Estimates, from a fitted model

# ML-estimated energy gap [electron-volts]; ML-estimated atomic volume [Å³]; ML-estimated polycrystalline bulk modulus [gigapascals]; ML-estimated Debye temperature θ_D [kelvin]; ML-estimated melting point [K]
CaTe0.4Se0.6 3.71, 28.4, 47, 285, 2140
CsIn0.15W1.85O6 3.30, 15.90, 70, 273, 1326
Sr4Ga3PbN7 1.82, 15.79, 100, 365, 1554
IrH8C4Cl4O2 3.52, 13.60, 10, 205, 390
Rb10Zn4Ge4S17 3.30, 28.0, 23, 200, 1092
Rb4FeSbF12 3.72, 16.77, 27, 229, 837
K2In2SnS6 2.57, 27.3, 21, 199, 1004
Ca3Mg2O4 4.17, 13.15, 110, 600, 2077
Mg2Mo2O7 3.37, 13.44, 90, 433, 1522
Ca2O6ReSc 0.91, 12.00, 170, 532, 2165
AgYb0.61Cd0.39Se2 1.16, 23.9, 56, 174, 1215
CdAlSbTe 1.77, 30.8, 50, 209, 1208
Er6TaMn3GaO16 3.25, 12.23, 170, 422, 1983
CsTaWS6 [Fd-3m] 1.51, 26.7, 21, 168, 1231
Li3MoO4F 4.83, 12.02, 45, 428, 1088
Ag2Be4B4O11 4.39, 10.08, 90, 509, 1260